# Estimates from a network trained on simulations for possibly hypothetical materials (not calculations)

According to ML-r²SCAN, the (111) surface plane of cubic Ti₃CuN in Pm3̄m, #221 has an electron work function of 4.65 eV. At the ML-r2SCAN with HSE06 band edges level, 4H-SiC(0001̄) with a Na overlayer (remark: this method failed a lab check) shows a Φ_Bn of 3.00 eV. At the ML-r2SCAN with HSE06's shift level, amorphous N91Al9 oxynitride with 60% N (remark: a learned potential made the glass; this method failed a lab check) shows a predicted optical band gap (Tauc) of 4.32 eV. At the ML-GGA-PBEsol level, RuNiC2 in Amm2 shows a modulus of elasticity in shear of 125 GPa.